Machine-learning estimates, not calculations

Calculations on a film of VIr3(110) on HgF2(110) with ML-predicted r²SCAN+rVV10 (remark: this method failed a lab check: work of separation) yield a work of separation of 2.98 J/m².

With ML-predicted r²SCAN+rVV10, we obtain for a film of YSi(010) on Cr2AlC(10-10) a work of separation of 1.7 J/m².

Calculations on a film of Sr2Nb5O9(001) on InGaP2(100) [zincblende (110)] with ML-predicted r²SCAN+rVV10 (remark: this method failed a lab check: work of separation) yield a work of separation of 0.94 J/m².

With ML-predicted r²SCAN+rVV10, we obtain for Y(0001) on HfGeO4(001) (scheelite structure) (remark: this method failed a lab check: a work of adhesion's change between two substrates) a work of separation of 3.65 J/m².

With ML-predicted r²SCAN+rVV10, we obtain for Cmcm YSi(001) on Pm-3m NiAl(110) a work of separation of 2.27 J/m².

Calculations on P4/mbm Hf3Si2(100) on P63/mmc Be(0001) with ML-predicted r²SCAN+rVV10 yield a work of separation of 2.93 J/m².

With ML-predicted r²SCAN+rVV10, we obtain for a film of MoP(0001) on rhombohedral MoS2(0001) (remark: this method failed a lab check: work of separation) a work of separation of 2.44 J/m².

With ML-predicted r²SCAN+rVV10, we obtain for a film of IrO2(100) on AgGaSe2(101) (remark: this method failed a lab check: work of separation) a work of separation of 1.39 J/m².

With ML-predicted r²SCAN+rVV10, we obtain for a film of RuO2(100) on Nb2GaC(10-10) a work of separation of 2.67 J/m².

With ML-predicted r²SCAN+rVV10, we obtain for P63/mmc Nb2GaC(0001) on Fm-3m ThN(111) a work of separation of 3.59 J/m².

Calculations on a film of MgAg(111) on Bi2OS2(001) with ML-predicted r²SCAN+rVV10 (remark: this method failed a lab check: work of separation) yield a work of separation of 0.81 J/m².

With ML-predicted r²SCAN+rVV10, we obtain for a film of Nb4O5(100) on GaP(110) (remark: this method failed a lab check: work of separation) a work of separation of 2.08 J/m².

With ML-predicted r²SCAN+rVV10, we obtain for a film of Ar(111) on TiO2(101) (I4_1/amd) a work of separation of 0.15 J/m².

With ML-predicted r²SCAN+rVV10, we obtain for a film of cubic CuI(111)B on RuGa2(001) a work of separation of 0.72 J/m².

With ML-predicted r²SCAN+rVV10, we obtain for a film of TaP(101) on ScAl3(111) a work of separation of 2.64 J/m².

With ML-predicted r²SCAN+rVV10, we obtain for CuPd(110) on top of GaPO4(01−12) (berlinite type) (remark: this method failed a lab check: a work of adhesion's change between two substrates) a work of separation of 0.83 J/m².

With ML-predicted r²SCAN+rVV10, we obtain for a film of Sc3InN(111) on Ge4As2Te7(0001) (remark: this method failed a lab check: work of separation) a work of separation of 1.59 J/m².

Calculations on a film of Ti3AlC2(0001) on Sc2C(0001) with ML-predicted r²SCAN+rVV10 yield a work of separation of 3.14 J/m².

With ML-predicted r²SCAN+rVV10, we obtain for C2/m Nb2Se(001) on Fm-3m Al(110) a work of separation of 1.08 J/m².

Calculations on a film of PdAs2(100) on LaCuO3(01-12) with ML-predicted r²SCAN+rVV10 yield a work of separation of 2.23 J/m².

With ML-predicted r²SCAN+rVV10, we obtain for a film of TiRu(100) on NiS(11-20) a work of separation of 4.06 J/m².

Calculations on a film of VIr3(110) on LiO(11-20) with ML-predicted r²SCAN+rVV10 (remark: this method failed a lab check: work of separation) yield a work of separation of 4.65 J/m².

With ML-predicted r²SCAN+rVV10, we obtain for Pt3Sn(111) on top of Zr-terminated Zr2SnC(0001) (211 MAX type) (remark: this method has passed no lab check, and failed one on pairs that react) a work of separation of 4.61 J/m².

Calculations on Cu3Au(111) on top of SnO2-terminated BaSnO3(001) (cubic perovskite type) with ML-predicted r²SCAN+rVV10 (remark: this method failed a lab check: a work of adhesion's change between two substrates) yield a work of separation of 1.44 J/m².

Calculations on a film of Nb3Ge(110) on PbS(110) with ML-predicted r²SCAN+rVV10 (remark: this method failed a lab check: work of separation) yield a work of separation of 2.78 J/m².

With ML-predicted r²SCAN+rVV10, we obtain for P4/nmm Ta2Se(001) on Pnma TiSi(210) a work of separation of 0.72 J/m².

Calculations on Ni(001) on top of TaN-terminated TaN(0001) (ε-TaN structure) with ML-predicted r²SCAN+rVV10 (remark: this method has passed no lab check, and failed one on pairs that react) yield a work of separation of 3.06 J/m².

With ML-predicted r²SCAN+rVV10, we obtain for Au(111) on top of Nb2O5(110) (B-type pentoxide type) (remark: this method failed a lab check: a work of adhesion's change between two substrates) a work of separation of 0.68 J/m².

Calculations on Ga(010) on top of N-terminated Ta2N(0001) (ε-Fe2N type) with ML-predicted r²SCAN+rVV10 (remark: this method has passed no lab check, and failed one on pairs that react) yield a work of separation of 1.58 J/m².

Calculations on a film of Zr5Al3C(0001) on Sb2Te2Se(0001) with ML-predicted r²SCAN+rVV10 (remark: this method failed a lab check: work of separation) yield a work of separation of 2.08 J/m².

With ML-predicted r²SCAN+rVV10, we obtain for Ce(111) on HfO2(001) (tetragonal zirconia structure) (remark: this method failed a lab check: a work of adhesion's change between two substrates) a work of separation of 1.91 J/m².

Calculations on a film of MgPd(110) on NiSb(10-10) with ML-predicted r²SCAN+rVV10 yield a work of separation of 1.57 J/m².